Neural-network predictions for materials that may not exist (not simulated directly):

Q: What does ML-r2SCAN meta-GGA give for As8Ba23Pa2S6Se10 (P-1)?
A: The hole effective mass mp* is 2.99 m_0.

Q: What does ML-r2SCAN meta-GGA give for AgPtSbSe3 (P212121)?
A: The hole effective mass mp* is 0.92 m_0.